Learned estimates of DFT results:

When Sn₃Ba₂O₈ in P2₁/c, monoclinic is calculated with ML-r²SCAN0 (remark: without LO-TO splitting), the maximum zone-center phonon frequency (no LO-TO splitting) is 704 cm^-1.